Estimates, from a fitted model

Columns: ML-estimated coefficient of thermal conductivity [W/(cm K)]; ML-estimated average volume per atom [Å³/atom]; ML-estimated formation enthalpy [eV/atom]; ML-estimated Debye θ [K]; ML-estimated linear thermal expansion coefficient [10⁻⁶ K⁻¹]
Bi2 Cl3 I6 K3 | 0.0028 39 -1.12 126 32
TaAg3Se4 | 0.010 28 -0.45 141 14
As2 B1 H1 K1 O9 V1 | 0.018 12.6 -1.94 399 15
Na1 P1 Se2 | 0.015 25 -0.60 197 27
I1 Mn1 O3 | 0.018 14.8 -1.15 281 16
La3 O12 Rh5 | 0.044 12.5 -2.09 410 9
I8 P2 S3 Ti1 (P-1) | 0.0071 36 -0.44 120 27
Ba4 O7 Te1 | 0.014 17.1 -2.65 307 13
LiSc2AgGe2Se6 | 0.008 22 -1.04 244 15
Bi1 F1 O3 Pb1 Sr1 | 0.011 18.1 -2.09 214 15
Gd2.97Pb0.03Fe5O12 | 0.044 12.1 -2.54 493 8
Bi1 Cs9 Te6 | 0.0043 49 -1.08 102 32
Gd1 Pd1 Se1 | 0.061 21 -1.37 206 14
Ca2.98Fe0.02Al2Si3O12H0.28 | 0.061 10.3 -3.40 816 6.7
Ag1 Bi2 Sb1 Se5 | 0.0053 27 -0.26 165 17
La2 Si2 Te7 | 0.0070 33 -0.91 171 13
GdC5H6O7 | 0.023 10.1 -1.13 345 19
P0.17Sb0.83O3 | 0.064 13.2 -1.50 446 7.9
Zr0.49Ti0.51CoAs | 0.068 14.6 -0.85 445 10
Cu16As6Ge2Se21 | 0.015 21 -0.21 239 10
Cd2 Se4 Sn1 (Pnma) | 0.012 28 -0.57 176 10
Eu3 P2 Pt2 S10 | 0.018 22 -1.24 233 13
Ag5 Rb1 Te3 (P42/mnm) | 0.0019 27 -0.34 139 27
Rb0.0291K0.0009MnO2 (Fd-3m) | 0.09 10.6 -1.85 544 7.9